NdCu2Ga2 (I4/mmm) by ML-DFT (r2SCAN) -> electrical resistivity at 300 K 17.9 μΩ·cm
Pd₄La₃Ge₄ (Immm, no. 71) by ML-DFT (r2SCAN) -> electrical resistivity at 300 K 82 μΩ·cm
Zn₄Pa (P4/mbm, no. 127) by ML-DFT (r2SCAN) -> electrical resistivity at 300 K 41.7 μΩ·cm
LiTaAl2 (P4/mmm) by ML-PBEsol with spin–orbit coupling -> electrical resistivity at 300 K 11.1 μΩ·cm
Tc₂Sr₃N₂ (P-62m, no. 189) by ML-DFT (PBEsol) -> electrical resistivity at 300 K 30.8 μΩ·cm
W₃Cu (Immm, no. 71) by ML-DFT (r2SCAN) -> electrical resistivity at 300 K 11.3 μΩ·cm
Al₃Zr₅O (P6₃/mcm, no. 193) by ML-DFT (r2SCAN) -> electrical resistivity at 300 K 123 μΩ·cm
InPt₂Ca (P6₃/mmc, no. 194) by ML-PBEsol with spin–orbit coupling -> electrical resistivity at 300 K 15.9 μΩ·cm